Machine-learning estimates for possibly hypothetical materials (not simulated directly)

BaLa on amorphous Al2O3 with 4.5 O/nm² between them by ML-r2SCAN (remark: a learned potential made the glass) => unrelaxed work of separation 2.61 J/m²
IrPd/SiO2 gate stack by ML-r2SCAN (remark: a learned potential made the glass) => unrelaxed work of separation 0.36 J/m²
Zr3Ca/Al2O3 gate stack by ML-r2SCAN (remark: a learned potential made the glass) => unrelaxed work of separation 2.79 J/m²
Nb3Pd/HfO2 gate stack by ML-r2SCAN (remark: a learned potential made the glass) => unrelaxed work of separation 2.65 J/m²
PbY/Al2O3 gate stack by ML-r2SCAN (remark: a learned potential made the glass) => unrelaxed work of separation 1.94 J/m²
crystalline Ti3HfC4/ZrO2 gate stack, with 2 interfacial O atoms per nm² by ML-r2SCAN (remark: a learned potential made the glass) => unrelaxed work of separation 4.56 J/m²
Sr3Nb/Al2O3 gate stack, with 7 interfacial O atoms per nm² by ML-r2SCAN (remark: a learned potential made the glass) => unrelaxed work of separation 2.32 J/m²
crystalline AlCr/ZrO2 gate stack by ML-r2SCAN (remark: a learned potential made the glass) => unrelaxed work of separation 2.66 J/m²
crystalline WAlN2/HfSiO4 gate stack, with 7 interfacial O atoms per nm² by ML-r2SCAN (remark: a learned potential made the glass) => unrelaxed work of separation 3.16 J/m²
crystalline Hf3Ti/Al2O3 gate stack by ML-r2SCAN (remark: a learned potential made the glass) => unrelaxed work of separation 4.18 J/m²
crystalline Ta3ZrC4/ZrO2 gate stack by ML-r2SCAN (remark: a learned potential made the glass) => unrelaxed work of separation 2.07 J/m²
Mo3Lu/Al2O3 gate stack, with 2 interfacial O atoms per nm² by ML-r2SCAN (remark: a learned potential made the glass) => unrelaxed work of separation 3.04 J/m²
Rh3Au/Al2O3 gate stack by ML-r2SCAN (remark: a learned potential made the glass) => unrelaxed work of separation 0.89 J/m²
crystalline Nb3VC4/HfSiO4 gate stack, with 7 interfacial O atoms per nm² by ML-r2SCAN (remark: a learned potential made the glass) => unrelaxed work of separation 1.45 J/m²
Ti3Mo on amorphous HfO2 by ML-r2SCAN (remark: a learned potential made the glass) => unrelaxed work of separation 3.81 J/m²
crystalline Re/HfO2 gate stack, with 7 interfacial O atoms per nm² by ML-r2SCAN (remark: a learned potential made the glass) => unrelaxed work of separation 1.85 J/m²
Ru3Al on amorphous HfO2 with 4.5 O/nm² between them by ML-r2SCAN (remark: a learned potential made the glass) => unrelaxed work of separation 2.75 J/m²
W3Rh/HfSiO4 gate stack, with 7 interfacial O atoms per nm² by ML-r2SCAN (remark: a learned potential made the glass) => unrelaxed work of separation 1.19 J/m²
largely disordered PtTi/Al2O3 gate stack by ML-r2SCAN (remark: a learned potential made the glass) => unrelaxed work of separation 3.52 J/m²
CaY/ZrO2 gate stack by ML-r2SCAN (remark: a learned potential made the glass) => unrelaxed work of separation 4.06 J/m²
InW/Al2O3 gate stack by ML-r2SCAN (remark: a learned potential made the glass) => unrelaxed work of separation 0.50 J/m²
crystalline W3MoC4/HfSiO4 gate stack, with 7 interfacial O atoms per nm² by ML-r2SCAN (remark: a learned potential made the glass) => unrelaxed work of separation 1.36 J/m²
crystalline YZrN2 on amorphous ZrO2 with 2 O/nm² between them by ML-r2SCAN (remark: a learned potential made the glass) => unrelaxed work of separation 4.31 J/m²
PtW/HfO2 gate stack by ML-r2SCAN (remark: a learned potential made the glass) => unrelaxed work of separation 2.36 J/m²
Ti3W/ZrO2 gate stack by ML-r2SCAN (remark: a learned potential made the glass) => unrelaxed work of separation 4.30 J/m²
largely disordered NiRu/SiO2 gate stack by ML-r2SCAN (remark: a learned potential made the glass) => unrelaxed work of separation 0.92 J/m²
ScY/Al2O3 gate stack, with 2 interfacial O atoms per nm² by ML-r2SCAN (remark: a learned potential made the glass) => unrelaxed work of separation 4.14 J/m²
crystalline Lu3Mg/ZrO2 gate stack by ML-r2SCAN (remark: a learned potential made the glass) => unrelaxed work of separation 4.83 J/m²
LaTa/SiO2 gate stack by ML-r2SCAN (remark: a learned potential made the glass) => unrelaxed work of separation 2.35 J/m²
Sr3Pd on amorphous Al2O3 with 2 O/nm² between them by ML-r2SCAN (remark: a learned potential made the glass) => unrelaxed work of separation 2.36 J/m²
crystalline Au3Ir/HfSiO4 gate stack by ML-r2SCAN (remark: a learned potential made the glass) => unrelaxed work of separation 0.46 J/m²
SnTa/HfO2 gate stack by ML-r2SCAN (remark: a learned potential made the glass) => unrelaxed work of separation 0.53 J/m²